Machine-learning estimates, not calculations

## hafnium dioxide [Pca2₁, no. 29], O-site F neighboring an interstitial vanadium atom
ML-estimated hybrid DFT (HSE06) results
remark: shallow levels aren't counted
charge-state transition level (2−/3−) under the CBM: 0.45 eV